Surrogate-model predictions

Task: estimate the ML-estimated hybrid DFT (HSE06) result for a defect pair of substitutional vanadium and substitutional F in silicon (Si).
Answer: pairing energy (> 0 is attractive) for F(Si)[1−] + vanadium(Si)[0] -> (F(Si)–vanadium(Si))[1−] 1.9 eV

Q: What does estimated HSE06 give for a Sr_Ca substitution paired with an extra, interstitial Cu atom in fluorite CaF2 (remark: shallow levels aren't counted)?
A: The E(+3/+2) − E_VBM is 0.9 eV.

Task: estimate the ML-predicted HSE06 result for Ca on the Mo sublattice as a nearest neighbour of a single Li interstitial in 2H-MoS2 (space group P63/mmc).
Answer: binding energy, neutral complex from neutral partners 1.88 eV

Q: What does ML-HSE06 give for Al on Ga's site next to Mn on Ga's site in monoclinic Ga2O3 (remark: shallow levels aren't counted)?
A: The (0/-1) level measured from the valence band maximum is 2.75 eV.

Q: What does ML-HSE06 give for beryllium substituting for silicon paired with zinc on the silicon site in 4H-SiC?
A: The pair binding energy at total charge 0 is 0.51 eV.

Q: What does estimated HSE06 give for the first-neighbour pair formed by Re at a site normally held by Si and the Ga-on-Si substitution in alpha-quartz SiO2 (space group P3221) (remark: shallow levels aren't counted)?
A: The +2/+1 thermodynamic level (from VBM) is 1.32 eV.

Q: What does surrogate HSE06 give for a nearest-neighbor pair of substitutional K on the Hf sublattice and an In atom occupying a Hf site in monoclinic HfO2 (space group P21/c) (remark: shallow levels aren't counted)?
A: The 0/-1 ionization level above the VBM is 1.15 eV.

Q: What does ML-estimated HSE06 give for a single B atom replacing Hf immediately neighbouring one Y atom in place of a host Zr atom in Hf0.5Zr0.5O2 in hafnia's polar orthorhombic form, with Hf and Zr in alternate (001) planes?
A: The binding energy (positive if they attract) (B_Hf(-3) + Y_Zr(-1) → B_Hf–Y_Zr(-4)) is -0.15 eV.

Task: estimate the surrogate HSE06 result for a nearest-neighbor pair of W in place of one Zr atom and Ca replacing a Zr atom in monoclinic ZrO2 (remark: shallow levels aren't counted).
Answer: transition level above valence band (0/-1) 3.4 eV

Q: What does ML-predicted HSE06 give for a carbon atom occupying a selenium site next to an extra, interstitial oxygen atom in 2H-WSe2?
A: The binding energy in the neutral charge state is 1.07 eV.

Task: estimate the ML-estimated HSE06 result for a nearest-neighbor pair of a N_As substitution and Mn in place of one Ga atom in zinc-blende GaAs (space group F-43m).
Answer: complex binding energy for total charge -1 0.37 eV

Q: What does ML-HSE06 give for the Li-on-Ga substitution adjacent to a single Lu atom replacing In in crystalline InGaZnO4, with Ga and Zn ordered in rows?
A: The defect-pair binding energy for Li_Ga(0) + Lu_In(0) → Li_Ga–Lu_In(0) is 0.15 eV.

Q: What does ML-HSE06 give for Mn on Al's site next to interstitial N in wurtzite AlN (space group P63mc) (remark: shallow levels aren't counted)?
A: The +1/0 charge-state transition energy above the VBM is 1.63 eV.

Q: What does surrogate HSE06 give for Sr_i carrying total charge +2 in Y3Al5O12 (garnet)?
A: The migration energy is 1.01 eV.

Task: estimate the surrogate HSE06 result for a complex of Be substituting for Ga and a Ni interstitial in wurtzite GaN (space group P63mc).
Answer: pair binding energy at total charge 0 1.3 eV

Q: What does ML-predicted HSE06 give for a complex of substitutional As on the P sublattice and N substituting for P in zinc-blende InP (space group F-43m)?
A: The complex binding energy with E_F at the valence band's top is 0.05 eV.